At the ML-r2SCAN+rVV10 level, Sr4Ga4ICl3O8 (P-1) shows a CBM effective mass of 0.40 m_0.
According to ML-DFT (r2SCAN), Ca$_4$Au$_3$Si$_{20}$ (110) (Pm$\bar{3}$n, #223) has a WF of 4.14 eV.
At the ML-DFT (r2SCAN) level, Cr5In2Ge2B2 (I4/mmm) (remark: without LO-TO splitting) shows a highest-frequency Γ mode without LO–TO splitting of 709 cm^-1.
According to ML-DFT (r2SCAN), Cs2TlYbF6 (Fm-3m) (remark: without LO-TO splitting) has a highest-frequency Γ mode without LO–TO splitting of 440 cm^-1.